Machine-learning estimates, not calculations

Calculations on tetragonal Pt2Si(100) covered by cubic ScSe(100) with ML-estimated r²SCAN+rVV10 yield an ideal work of separation (W_sep) of 2.26 J m⁻². With ML-estimated r²SCAN+rVV10, we obtain for cubic K2Se(111) covered by rutile-type RuO2(101) (remark: this method failed a lab check: work of separation) an ideal work of separation (W_sep) of 0.53 J m⁻². With ML-estimated r²SCAN+rVV10, we obtain for NaCl-type LiI(110) covered by orthorhombic AlO2H(100) an ideal work of separation (W_sep) of 0.28 J m⁻². Calculations on cubic Laves phase LuIr2(100) covered by fcc Cu(111) with ML-estimated r²SCAN+rVV10 yield an ideal work of separation (W_sep) of 3.53 J m⁻². With ML-estimated r²SCAN+rVV10, we obtain for zircon-type YVO4(110) covered by rock-salt ThGe(100) (remark: this method failed a lab check: work of separation) an ideal work of separation (W_sep) of 1.05 J m⁻². Calculations on tetragonal FePt(001) covered by CsCl-type TbMg(100) with ML-estimated r²SCAN+rVV10 yield an ideal work of separation (W_sep) of 4.14 J m⁻². Calculations on Ta(110) on top of PbO(001) (litharge type) with ML-estimated r²SCAN+rVV10 (remark: this method failed a lab check: a work of adhesion's change between two substrates) yield a separation work of 0.81 J m⁻². With ML-estimated r²SCAN+rVV10, we obtain for Ti(0001) on Pd2Si(0001) (Fe2P structure) (remark: this method has passed no lab check, and failed one on pairs that react) a separation work of 4.02 J m⁻². With ML-estimated r²SCAN+rVV10, we obtain for Hf(0001) on top of Nb-terminated NbB2(0001) (aluminium diboride type) (remark: this method has passed no lab check, and failed one on pairs that react) a separation work of 4.67 J m⁻². With ML-estimated r²SCAN+rVV10, we obtain for cubic CoSi2(110) covered by rutile-type IrO2(100) an ideal work of separation (W_sep) of 3.68 J m⁻². With ML-estimated r²SCAN+rVV10, we obtain for hexagonal TiSe(10-10) covered by NaCl-type ThP(100) an ideal work of separation (W_sep) of 0.88 J m⁻². Calculations on Pbcn FeAl3Si2(001) on Fm-3m TiC(100) with ML-estimated r²SCAN+rVV10 yield an ideal work of separation (W_sep) of 3.1 J m⁻². With ML-estimated r²SCAN+rVV10, we obtain for tetragonal Cu2CdSnS4(001) covered by sulvanite-type Cu3VSe4(100) an ideal work of separation (W_sep) of 0.87 J m⁻². With ML-estimated r²SCAN+rVV10, we obtain for Pnma NiGe(001) on P42/mnm GeO2(101) (remark: this method failed a lab check: work of separation) an ideal work of separation (W_sep) of 1.21 J m⁻². Calculations on hexagonal K3P(10-10) covered by cubic LaH2(110) with ML-estimated r²SCAN+rVV10 (remark: this method failed a lab check: work of separation) yield an ideal work of separation (W_sep) of 0.55 J m⁻². With ML-estimated r²SCAN+rVV10, we obtain for C49 HfGe2(010) covered by tetragonal CoGa3(001) an ideal work of separation (W_sep) of 2.84 J m⁻². Calculations on cubic SnTe(100) covered by body-centered cubic Ta(110) with ML-estimated r²SCAN+rVV10 (remark: this method failed a lab check: work of separation) yield an ideal work of separation (W_sep) of 2.93 J m⁻². Calculations on tetragonal CdGeAs2(101) covered by fcc Cu(110) with ML-estimated r²SCAN+rVV10 (remark: this method failed a lab check: work of separation) yield an ideal work of separation (W_sep) of 1.71 J m⁻². Calculations on Pm-3n Nb3Au(100) on Fm-3m Ir(111) with ML-estimated r²SCAN+rVV10 yield an ideal work of separation (W_sep) of 5.16 J m⁻². With ML-estimated r²SCAN+rVV10, we obtain for rhombohedral KNdS2(0001) covered by monoclinic TaSe3(10-1) (remark: this method failed a lab check: work of separation) an ideal work of separation (W_sep) of 0.35 J m⁻². Calculations on orthorhombic BaBr2(100) covered by tetragonal ZrH2(112) with ML-estimated r²SCAN+rVV10 (remark: this method failed a lab check: work of separation) yield an ideal work of separation (W_sep) of 0.74 J m⁻². With ML-estimated r²SCAN+rVV10, we obtain for rhombohedral Pt2Te3(0001) covered by hexagonal close-packed Os(0001) an ideal work of separation (W_sep) of 1.8 J m⁻². With ML-estimated r²SCAN+rVV10, we obtain for I-42d MgGeP2(110) on I-42m Cu2HgGeS4(110) an ideal work of separation (W_sep) of 1.02 J m⁻². Calculations on hexagonal Ti(0001) covered by trigonal Ag2F(01-11) with ML-estimated r²SCAN+rVV10 yield an ideal work of separation (W_sep) of 4 J m⁻². With ML-estimated r²SCAN+rVV10, we obtain for P63/mmc Cr2AlC(0001) on P3121 GaPO4(10-10) (remark: this method failed a lab check: work of separation) an ideal work of separation (W_sep) of 1.42 J m⁻². Calculations on monoclinic Co2Al9(001) covered by bcc Cr(110) with ML-estimated r²SCAN+rVV10 yield an ideal work of separation (W_sep) of 3.66 J m⁻². Calculations on Mg(0001) on top of Ru-terminated RuSi(111) (caesium chloride type) with ML-estimated r²SCAN+rVV10 (remark: this method has passed no lab check, and failed one on pairs that react) yield a separation work of 2.72 J m⁻². Calculations on hexagonal ZrNi3(10-10) covered by hexagonal Pt2B(10-10) with ML-estimated r²SCAN+rVV10 yield an ideal work of separation (W_sep) of 4.24 J m⁻². With ML-estimated r²SCAN+rVV10, we obtain for hexagonal CaAgAs(0001) covered by zircon-type CaCrO4(100) an ideal work of separation (W_sep) of 1.05 J m⁻². Calculations on D03-ordered Fe3Al(110) covered by face-centered cubic Pb(100) with ML-estimated r²SCAN+rVV10 yield an ideal work of separation (W_sep) of 1.8 J m⁻². Calculations on Ga(010) on top of Si-terminated CoSi(111) (FeSi type) with ML-estimated r²SCAN+rVV10 (remark: this method has passed no lab check, and failed one on pairs that react) yield a separation work of 2.93 J m⁻². With ML-estimated r²SCAN+rVV10, we obtain for Pb(001) on top of Co-terminated CoSi(111) (FeSi type) (remark: this method has passed no lab check, and failed one on pairs that react) a separation work of 1.56 J m⁻².